# Predictions of a model fitted to DFT (not calculations)

- Rb6H3Se2SI3 (space group P-1): ML-r2SCAN+rVV10 shifted to the HSE06 gap long-wavelength birefringence 0.04